* tellurium dioxide (P212121, no. 19), Cl dopant on an O site: ML-r2SCAN with HSE06 band edges (remark: further charges may be stable) (+1/0) defect level above the top of the valence band 2.93 eV
* Ge3H20CN4O12 (Amm2), interstitial C: ML-r2SCAN with HSE06 band edges (remark: further charges may be stable) (+1/0) defect level above the top of the valence band 3.32 eV
* Ag6Mo10O33 (P-1, no. 2), Sm dopant on an Ag site: ML-HSE06 (remark: further charges may be stable; 4f levels left out) (+1/0) defect level above the top of the valence band 2.59 eV
* Be2GeSiAs4 (I-4, no. 82), N dopant on a Si site: ML-HSE06 (remark: further charges may be stable) (+1/0) defect level above the top of the valence band 0.34 eV
* Ba2SrAs4 (Fdd2, no. 43), Se dopant on an As site: ML-HSE06 (remark: further charges may be stable) (+1/0) defect level above the top of the valence band 0.55 eV
* rubidium tetrachlorogallate (Pnma, no. 62), native Cl interstitial: ML-r2SCAN with HSE06 band edges (remark: further charges may be stable) (+1/0) defect level above the top of the valence band 1.79 eV
* BeO (P63mc), Cu on Be's site: ML-HSE06 (remark: further charges may be stable) (+1/0) defect level above the top of the valence band 1.16 eV
* InGa2N3 (Cmc21), Sn on In's site: ML-HSE06 (remark: further charges may be stable) (+1/0) defect level above the top of the valence band 2.17 eV
* Hf3GeO8 (I-42m, no. 121), native Hf interstitial: ML-HSE06 (remark: further charges may be stable) (+1/0) defect level above the top of the valence band 4.45 eV
* Pb3ZrTi2O9 (Cm, no. 8), Fe dopant on a Ti site: ML-HSE06 (remark: further charges may be stable) (+1/0) defect level above the top of the valence band 0.14 eV
* KClO4 (I41/a), interstitial K: ML-DD-RSH-CAM (remark: further charges may be stable) (+1/0) defect level above the top of the valence band 8.64 eV
* Rb2Li14Pb3O14 (Immm, no. 71), Sm dopant on a Pb site: ML-r2SCAN with HSE06 band edges (remark: further charges may be stable; 4f levels left out) (+1/0) defect level above the top of the valence band 0.63 eV
* scandium oxyfluoride (Pmmn, no. 59), native Sc interstitial: ML-HSE06 (remark: further charges may be stable) (+1/0) defect level above the top of the valence band 5.90 eV
* BaTm2Ga4Ge2O14 (P3, no. 143), native O interstitial: ML-HSE06 (remark: further charges may be stable; 4f levels left out) (+1/0) defect level above the top of the valence band 1.37 eV
* YBiO3 (P21/c, no. 14), Bi antisite on the O site: ML-r2SCAN+rVV10 with HSE06 band edges (remark: further charges may be stable) (+1/0) defect level above the top of the valence band 2.07 eV
* Ba3Al2P4 (Cm, no. 8), native Al interstitial: ML-r2SCAN with HSE06 band edges (remark: further charges may be stable) (+1/0) defect level above the top of the valence band 1.50 eV
* Cu2HgGeS4 (Pmn21), Sb on Ge's site: ML-r2SCAN with HSE06 band edges (remark: further charges may be stable) (+1/0) defect level above the top of the valence band 0.91 eV
* Al4SiC4 (P63mc, no. 186), N dopant on a C site: ML-r2SCAN with HSE06 band edges (remark: further charges may be stable) (+1/0) defect level above the top of the valence band 1.93 eV
* ordered In0.5Al0.5N (I-42d, no. 122), O dopant on a N site: ML-HSE06 (remark: further charges may be stable) (+1/0) defect level above the top of the valence band 2.58 eV
* ordered MgTe0.8Se0.2 (P3m1, no. 156), F dopant on a Se site: ML-HSE06 (remark: further charges may be stable) (+1/0) defect level above the top of the valence band 2.18 eV
* ordered Cd0.5Zn0.5S (Pmc21, no. 26), In dopant on a Cd site: ML-DD-RSH-CAM (remark: further charges may be stable) (+1/0) defect level above the top of the valence band 3.21 eV
* SrLaSbSe (Fm-3m, no. 225), Hf dopant on a La site: ML-r2SCAN+rVV10 with HSE06 band edges (remark: further charges may be stable) (+1/0) defect level above the top of the valence band 0.61 eV
* alumina (R-3c, no. 167), Mg dopant on an Al site: ML-HSE06 (remark: further charges may be stable) (+1/0) defect level above the top of the valence band 0.35 eV
* calcium magnesium silicide (Pnma, no. 62), La dopant on a Ca site: ML-r2SCAN with HSE06 band edges (remark: further charges may be stable) (+1/0) defect level above the top of the valence band 0.26 eV